Estimates for ideal, clean interfaces

We ran ML-estimated r²SCAN+rVV10 on the orthorhombic ZrSi (001)/hexagonal InGaO₃ (0001) interface (remark: this method failed a lab check: work of separation) and found that its work of separation (WoS) is 1.78 J m-2.
When P63mc CdSe(10-10) on P-3m1 CaO2H2(0001) is calculated with ML-estimated r²SCAN+rVV10, the work of separation (WoS) is 0.26 J m-2.
When Pbca ZnAs(010) on P3221 SiO2(10-10) is calculated with ML-estimated r²SCAN+rVV10, the work of separation (WoS) is 1.65 J m-2.
We ran ML-estimated r²SCAN+rVV10 on I41/amd Mo2N(001) on I4/m Hf5Te4(110) and found that its work of separation (WoS) is 1.78 J m-2.
When the cubic HoTl (111)/fcc Au (111) interface is calculated with ML-estimated r²SCAN+rVV10, the work of separation (WoS) is 2.48 J m-2.
When the cubic PrB₆ (111)/cubic MgAl₂O₄ (111) interface is calculated with ML-estimated r²SCAN+rVV10 (remark: this method failed a lab check: work of separation), the work of separation (WoS) is 2.07 J m-2.
When Al (001) deposited on rock salt-type ZrC (110) is calculated with ML-estimated r²SCAN+rVV10 (remark: this method has passed no lab check, and failed one on pairs that react), the interfacial cleavage energy is 4.06 J m-2.
We ran ML-estimated r²SCAN+rVV10 on Fd-3m ZnGa2O4(110) on Pm-3m Ca3BiN(100) and found that its work of separation (WoS) is 1.91 J m-2.
When P-4m2 InGaSb2(100) [zincblende (110)] on Fm-3m NaCl(110) is calculated with ML-estimated r²SCAN+rVV10, the work of separation (WoS) is 0.23 J m-2.
We ran ML-estimated r²SCAN+rVV10 on Ca (111) deposited on anti-anatase-type Mo₂N (001) (remark: this method has passed no lab check, and failed one on pairs that react) and found that its interfacial cleavage energy is 1.83 J m-2.
We ran ML-estimated r²SCAN+rVV10 on the cubic ZrB₁₂ (110)/β′-TaRu (110) interface and found that its work of separation (WoS) is 4.71 J m-2.
We ran ML-estimated r²SCAN+rVV10 on the cubic YSe (100)/TaN (11-20) (P-62m) interface and found that its work of separation (WoS) is 2.43 J m-2.